Estimates, from a fitted model

# ML-estimated modulus of elasticity [GPa]; ML-estimated polycrystalline shear modulus [GPa]; ML-estimated average volume per atom [Å^3]; ML-estimated melting point [kelvin]
Nb0.87B1.8Cu0.2 = 476 199 9.57 2602